Estimated by a model fitted to DFT

According to ML-estimated r²SCAN+rVV10, rhombohedral NiS(11-20) with an orthorhombic Pt₂Ge₃(100) overlayer has an interfacial work of separation of 1.69 J/m^2.
According to ML-estimated r²SCAN+rVV10, cubic TbNiSb(100) with a hexagonal MoP(10-10) overlayer (remark: this method failed a lab check: work of separation) has an interfacial work of separation of 2.47 J/m^2.
According to ML-estimated r²SCAN+rVV10, hexagonal Ti(10-10) with a cubic CuAu₃(110) overlayer has an interfacial work of separation of 4.14 J/m^2.
At the ML-estimated r²SCAN+rVV10 level, TiO₂(110) [P4₂/mnm] with a tetragonal MgTa₂O₆(101) overlayer shows an interfacial work of separation of 0.4 J/m^2.
At the ML-estimated r²SCAN+rVV10 level, cubic InP(111)A with a rhombohedral Bi₄Se₃(0001) overlayer (remark: this method failed a lab check: work of separation) shows an interfacial work of separation of 0.47 J/m^2.
At the ML-estimated r²SCAN+rVV10 level, hexagonal WS₂(0001) with a hexagonal Tl(10-11) overlayer (remark: this method failed a lab check: work of separation) shows an interfacial work of separation of 0.44 J/m^2.
At the ML-estimated r²SCAN+rVV10 level, monoclinic Ga₂S₃(010) with a cubic Nb(110) overlayer (remark: this method failed a lab check: work of separation) shows an interfacial work of separation of 2.15 J/m^2.
At the ML-estimated r²SCAN+rVV10 level, orthorhombic TaB(111) with a hexagonal MoC(10-10) overlayer shows an interfacial work of separation of 5.01 J/m^2.
At the ML-estimated r²SCAN+rVV10 level, R-3m Pt3Te4(0001) on Fm-3m Ag(100) shows an interfacial work of separation of 1.17 J/m^2.
According to ML-estimated r²SCAN+rVV10, P-6m2 NbN(10-11) on P4/mmm MnIr(112) has an interfacial work of separation of 4.19 J/m^2.
According to ML-estimated r²SCAN+rVV10, Ta(110) on top of orthorhombic perovskite-type YAlO₃(010) (remark: this method failed a lab check: a work of adhesion's change between two substrates) has an interfacial work of separation of 2.85 J/m^2.
According to ML-estimated r²SCAN+rVV10, hexagonal Nb₃Se₄(10-10) with a cubic Pd₃Sn(110) overlayer has an interfacial work of separation of 1.77 J/m^2.
At the ML-estimated r²SCAN+rVV10 level, Fe(110) on top of TiAl-terminated antiperovskite-type Ti₃AlC(001) (remark: this method has passed no lab check, and failed one on pairs that react) shows an interfacial work of separation of 3.77 J/m^2.
At the ML-estimated r²SCAN+rVV10 level, cubic CoSi(100) with a cubic Au(100) overlayer shows an interfacial work of separation of 2.58 J/m^2.
At the ML-estimated r²SCAN+rVV10 level, Be(0001) on top of WC-terminated ζ-Fe2N-type W₂C(110) (remark: this method has passed no lab check, and failed one on pairs that react) shows an interfacial work of separation of 3.75 J/m^2.
At the ML-estimated r²SCAN+rVV10 level, hexagonal K₃P(0001) with a tetragonal PaAs₂(001) overlayer (remark: this method failed a lab check: work of separation) shows an interfacial work of separation of 0.44 J/m^2.
According to ML-estimated r²SCAN+rVV10, rhombohedral InSe(0001) with a cubic NiAl(110) overlayer (remark: this method failed a lab check: work of separation) has an interfacial work of separation of 0.35 J/m^2.
At the ML-estimated r²SCAN+rVV10 level, hexagonal Zr₂InN(0001) with a tetragonal YSi₂(001) overlayer shows an interfacial work of separation of 3.83 J/m^2.
According to ML-estimated r²SCAN+rVV10, rhombohedral Ge₄As₂Te₇(0001) with a W(110) [Im-3m] overlayer (remark: this method failed a lab check: work of separation) has an interfacial work of separation of 2.03 J/m^2.
According to ML-estimated r²SCAN+rVV10, R-3m HgIn(11-20) on F-43m ZnSe(110) (remark: this method failed a lab check: work of separation) has an interfacial work of separation of 0.57 J/m^2.
According to ML-estimated r²SCAN+rVV10, cubic TaIr₃(100) with a cubic YB₆(110) overlayer has an interfacial work of separation of 4.41 J/m^2.
According to ML-estimated r²SCAN+rVV10, rhombohedral BiFeO₃(11-20) with an orthorhombic MoO₃(100) overlayer has an interfacial work of separation of 0.81 J/m^2.
According to ML-estimated r²SCAN+rVV10, cubic CoAl(110) with a trigonal Sc₂C(0001) overlayer has an interfacial work of separation of 3.65 J/m^2.
At the ML-estimated r²SCAN+rVV10 level, hexagonal ThIr₅(10-10) with a cubic Al(111) overlayer shows an interfacial work of separation of 4.17 J/m^2.